Machine-learning estimates for possibly hypothetical materials (not first-principles results):

HgCoS2(101) surface in P-4m2 | ML-DFT (PBEsol) | γ_surf: 0.45 J/m^2
ordered Hf0.5Ti0.5O2(100) surface in Pnc2 | ML-r2SCAN meta-GGA | γ_surf: 1.35 J/m^2
BaIr4PbGa2Si2 in P4/mmm, (110) surface | ML-r2SCAN meta-GGA | γ_surf: 1.19 J/m^2
Lu3Ni4Sb(11-20) surface in R-3m | ML-r2SCAN meta-GGA | γ_surf: 1.22 J/m^2